Task: estimate the ML-r2SCAN+U result for BaAl2VO6 [#36] (remark: without LO-TO splitting).
Answer: highest Γ-point phonon frequency 927 cm^-1

Task: estimate the ML-DFT-r2SCAN result for In4SnRh2 [#12] (remark: without LO-TO splitting).
Answer: highest Γ-point phonon frequency 211 cm^-1

Q: What does ML-r2SCAN+U+rVV10 give for NiIn2Br8 [#15] (remark: without LO-TO splitting)?
A: The highest Γ-point phonon frequency is 253 cm^-1.

Task: estimate the ML-HSEsol result for CdZn3Te4 [P-43m] (remark: without LO-TO splitting).
Answer: highest Γ-point phonon frequency 184 cm^-1

Task: estimate the ML-DFT-r2SCAN result for Ta2V2CoGeC [#157] (remark: without LO-TO splitting).
Answer: highest Γ-point phonon frequency 693 cm^-1

Q: What does ML-r2SCAN+rVV10 give for Sr3Al2As4 [#62] (remark: without LO-TO splitting)?
A: The highest Γ-point phonon frequency is 363 cm^-1.

Task: estimate the ML-r2SCAN+rVV10 result for PtGeSe3 [R-3] (remark: without LO-TO splitting).
Answer: highest Γ-point phonon frequency 300 cm^-1

Task: estimate the ML-r2SCAN+rVV10 result for CdGaAlSe4 [#1] (remark: without LO-TO splitting).
Answer: highest Γ-point phonon frequency 368 cm^-1